# A fitted model's guesses for possibly hypothetical materials

formula & method & remark & estimated optical band gap (Tauc) [eV] \\
\hline
amorphous Si64B33Zr3 oxynitride with 16% N & ML-r2SCAN with HSE06's shift & a learned potential made the glass; this method failed a lab check & 5.31 \\
ZrO2-Ta2O5 glass (molar ratio 88.9:11.1) & ML-r2SCAN with HSE06's shift & a learned potential made the glass; this method failed a lab check & 4.90 \\
amorphous As35Se49S16 & ML-r2SCAN with HSE06's shift & a learned potential made the glass; this method failed a lab check & 1.65 \\
amorphous P94Te3Mn3 oxide & ML-r2SCAN with HSE06's shift & a learned potential made the glass; this method failed a lab check & 5.72 \\
Te64Ga22Ge14 glass & ML-r2SCAN with HSE06's shift & a learned potential made the glass; this method failed a lab check & 0.70 \\
P0.61La0.39O1.14N0.64 glass & ML-r2SCAN with HSE06's shift & a learned potential made the glass; this method failed a lab check & 4.77 \\
amorphous B49Y30Si21 oxide & ML-r2SCAN with HSE06's shift & a learned potential made the glass; this method failed a lab check & 6.66 \\
Se80Ga15Ag5 glass & ML-r2SCAN with HSE06's shift & a learned potential made the glass; this method failed a lab check & 1.11 \\
Bi2O3–GeO2–Al2O3–B2O3 glass (40.3 mol% Bi2O3, 38.7 mol% GeO2, 15.3 mol% Al2O3, 5.6 mol% B2O3) & ML-r2SCAN with HSE06's shift & a learned potential made the glass; this method failed a lab check & 3.77 \\
Zr52Se45Si3 glass & ML-r2SCAN with HSE06's shift & a learned potential made the glass; this method failed a lab check & 2.57 \\
GeO2–Al2O3 glass (75.8 mol% GeO2, 24.2 mol% Al2O3) & ML-r2SCAN with HSE06's shift & a learned potential made the glass; this method failed a lab check & 4.49 \\
B2O3–SiO2–Li2O glass (38.6 mol% B2O3, 57.1 mol% SiO2, 4.3 mol% Li2O) & ML-r2SCAN with HSE06's shift & a learned potential made the glass; this method failed a lab check & 8.00 \\